Estimates only: a machine-learned model predicted what each named method would give, and no value below is a calculation or measurement. Some random noise has been added.

For a system consisting of the Ru(0001)/Ta$_2$C(01-12) boundary decorated with 6.6e14 atoms/cm² of oxygen (remark: this method has passed no lab check, and failed one on pairs that react), the estimated r²SCAN+rVV10 work of adhesion (energy per area to part the interface into relaxed surfaces, leaving the impurity where the energy is lower) is 2.70 J/m².
Estimated r²SCAN+rVV10 | Cr(110) bonded to ZrN(110) with a sheet density of 2.3e14 nitrogen atoms per cm² in between (remark: this method has passed no lab check, and failed one on pairs that react) | relaxed film-substrate work of separation | 3.6 J/m²
The work of separation after relaxation that estimated r²SCAN+rVV10 assigns to La(111) deposited over 10.5 atoms/nm² of carbon on Hf-terminated HfB$_2$(0001) (remark: this method has passed no lab check, and failed one on pairs that react) is 4.1 J/m².
Applied to the Cu(111)/corundum-type Al$_2$O$_3$(11-20) boundary decorated with chlorine at a dose of 3.7e14 cm^-2 (remark: this method failed a lab check: a work of adhesion's change between two substrates), estimated r²SCAN+rVV10 gives the relaxed work of separation (impurity left on the energetically preferred surface) as 0.6 J/m².
Question: For the Pt(111)/Nb$_2$O$_5$(111) boundary decorated with boron at a coverage of 0.60 ML (remark: not checked against measurements), what is the work of separation (relaxed separated slabs minus the joined interface, per unit area, with the impurity on its preferred side) in estimated r2SCAN meta-GGA? Answer: 1.45 J/m².
The estimated r²SCAN+rVV10 number for the work of separation (relaxed separated slabs minus the joined interface, per unit area, with the impurity on its preferred side) of the Ru(0001)/CdF$_2$(111) boundary decorated with hydrogen at an areal density of 10.3 nm^-2 (remark: this method failed a lab check: a work of adhesion's change between two substrates) is 0.75 J/m².
Entry for an interface holding 6.0e14 atoms/cm² of hydrogen between Pt(001) and InTaO$_4$(010) (remark: not checked against measurements): estimated r2SCAN meta-GGA relaxed interfacial work of separation = 0.6 J/m².
For the relaxed film-substrate work of separation for an interface holding carbon at a coverage of 1/3 ML between Ir(111) and Al-terminated Ti$_3$AlC$_2$(0001) (remark: not checked against measurements), the estimated r2SCAN meta-GGA value is 3.5 J/m².
Property: work of separation (relaxed, with the impurity staying on whichever surface gives the lower energy); system: an overlayer of TiAl(101) on CaZrO$_3$(001) with nitrogen at a dose of 1.3e15 cm^-2 at the buried interface (remark: this method failed a lab check: a work of adhesion's change between two substrates); estimated r²SCAN+rVV10 value: about 1.8 J/m².
For the Zn(0001)/W-terminated WC(0001) interface with silicon impurities at 5.9e14 cm⁻² (remark: not checked against measurements), we find the estimated r2SCAN meta-GGA impurity-modified work of separation to be 2.16 J/m².
The entry for the Cu$_3$Au(111)/Ni$_2$Si(101) stack with 12.7 atoms/nm² of boron between the layers (remark: not checked against measurements) records the estimated r2SCAN meta-GGA interfacial work of separation (both surfaces relaxed, impurity retained by the one that binds it more strongly) as 1.92 J/m².
For the Rh(001)/Sc$_2$O$_3$(110) boundary decorated with 1.3e15 atoms/cm² of hydrogen (remark: this method failed a lab check: a work of adhesion's change between two substrates), we find the estimated r²SCAN+rVV10 interfacial work of separation to be 1.17 J/m².
The estimated r2SCAN meta-GGA data give the relaxed work of separation (impurity left on the energetically preferred surface) for CoAl(110) bonded to B-terminated ScB$_2$(0001) with 5.9e14 nitrogen atoms per square centimetre in between (remark: not checked against measurements) as 1.9 J/m².
We consider Sb(0001) in contact with NiGe(011) across an interface containing hydrogen at a coverage of 1.89 ML (remark: not checked against measurements), for which the estimated r2SCAN meta-GGA relaxed work of separation (impurity left on the energetically preferred surface) is about 0.05 J/m².
The relaxed film-substrate work of separation for the Cu(111)/RuO$_2$(100) junction incorporating 6.3e14 atoms/cm² of boron (remark: this method has passed no lab check, and failed one on pairs that react), according to estimated r²SCAN+rVV10, is 1.6 J/m².
